Calculated results with some random noise added

A single Ge vacancy in the first coordination shell of interstitial H in zinc-blende SiGe (an ordered alloy) was studied in approximate HSE06 (remark: v_Ge–H_i(0) can rearrange into a lower defect; v_Ge–H_i(-1) can rearrange into a lower defect), where its depth of the 0/-1 level below the CBM equals 0.78 eV.
A vacancy on the W site in 2H-WSe2 in P63/mmc was studied in approximate HSE06 (remark: at or just beyond a band edge in HSE06), where its ε(+1/0) measured down from the conduction band edge equals 1.44 eV.
Within approximate HSE06, substitutional germanium on the yttrium sublattice next to germanium on the yttrium site in bixbyite Y2O3 (remark: some electrons of Ge_Y–Ge_Y(-4) may be the host's own; the host may rearrange around Ge_Y–Ge_Y(-4)) is found to have a CBM-referenced depth of ε(-2/-4) of 0.75 eV.
Within approximate HSE06, N substituting for O immediately neighbouring Al at a site normally held by Hf in monoclinic HfO2 is found to have a transition level below conduction band (+3/+2) of 4.66 eV.